Output of a DFT surrogate for known or invented materials.

orthorhombic Li$_2$SnO$_3$ (lithium tin oxide) (Pmn2$_1$, No. 31)
functional: ML-PBE0
remark: without LO-TO splitting
top optical phonon: 684 cm-1

trigonal AgCuScF$_6$ (silver copper scandium fluoride) (P-31c, No. 163)
functional: ML-r2SCAN+U
remark: without LO-TO splitting
top optical phonon: 525 cm-1

monoclinic CsLuMo$_2$O$_8$ (cesium lutetium molybdenum oxide) (P2/c, No. 13)
functional: ML-r2SCAN
remark: without LO-TO splitting
top optical phonon: 956 cm-1

monoclinic GaMoO$_3$ (gallium molybdenum oxide) (C2/c, No. 15)
functional: ML-r2SCANh
remark: without LO-TO splitting
top optical phonon: 782 cm-1